These notes report only estimates from a machine-learned model of what the named methods would give, not calculations or measurements. Some random noise has been added.

In the case of the nearest-neighbour configuration of substitutional Bi on the Ga site and Li on the Ga sublattice in GaN (P63mc), the pair dissociation energy (energy needed to split the neutral pair into isolated neutral defects) from estimated HSE06 is about 3.89 eV.
Based on estimated HSE06, the neutral-state binding energy for SiGe, ordered as zinc blende (the real alloy is random) containing one Ru atom in place of a host Ge atom and Ru occupying one Si site as nearest neighbours is estimated at about 0.4 eV.
Property: interfacial segregation energy (energy at the preferred interface site, taking the semiconductor interior as zero); system: Al on a host lattice site placed at the Ir (fcc)-on-Si(001) interface (remark: an idealized interface); estimated r2SCAN value: about -2.11 eV.
Density functional theory with estimated HSE06 puts the pair dissociation energy (energy needed to split the neutral pair into isolated neutral defects) for a complex of the Zn interstitial and Nb substituting for W at nearest-neighbour separation in WS2 (P63/mmc) at 2.0 eV.
Q: What is the estimated r2SCAN dopant segregation energy (positive if the dopant prefers the semiconductor interior to every interface site) for interstitial S at an interface site in the TiB2/Ge(001) stack (remark: an idealized interface)? A: -2.9 eV.
Within the estimated r2SCAN approximation, the segregation energy (negative when the best interface site is more stable than a site inside the semiconductor) for an interface between Ru and Si(111) containing Te at a site normally held by Si (remark: an idealized interface) takes the value -1.2 eV.
In estimated HSE06, the interstitial detachment energy (cost of moving the added interstitial far from the cluster, all species neutral) associated with silicon containing an extra Cl atom between lattice sites attached to the vacancy-dopant cluster SeV is about 4.1 eV.
Using estimated r2SCAN, we find that the dopant segregation energy (positive if the dopant prefers the semiconductor interior to every interface site) for the Sc5Sn3/Si(001) interface with the Pd interstitial (remark: an idealized interface) is about -1.79 eV.
Estimated neutral-pair binding energy for one Cu atom in an interstitial position paired with substitutional W on the In site at nearest-neighbour distance in InGaAs2 (P-4m2) (estimated HSE06): about 0.6 eV.
